formula  symmetry  functional  maximum polar-mode LO frequency ωLO [1/cm]
V3Ir2C5O20  P-1  ML-r2SCAN+U and HSE06  1635
Ba2Cu2Te2O  No. 12  ML-r2SCAN+rVV10 and r2SCAN  453
Mg3Cd3In4S12  R3  ML-r2SCAN and r2SCAN+rVV10  398
SrLa2O4  Cmcm  ML-DFT-r2SCAN  556
KTmTe2  R-3m  ML-r2SCAN and r2SCAN+rVV10  172
Mg3Zn2TeS4  No. 44  ML-r2SCAN and r2SCAN+rVV10  412
LiCa5Nb2PO13  No. 129  ML-DFT-r2SCAN  1050
Mg3(AsO4)2  No. 64  ML-r2SCAN+U and HSE06  943
Mg2NbVO6  No. 146  ML-r2SCAN+U and HSE06  785
BaRa4Ca3Zn4Sb8  No. 36  ML-r2SCAN+rVV10 and r2SCAN  210
Cu3NbTe2Sb2  Cmm2  ML-r2SCAN and r2SCAN+rVV10  266
Li2Mn2O7  No. 15  ML-r2SCAN+U and HSE06  1067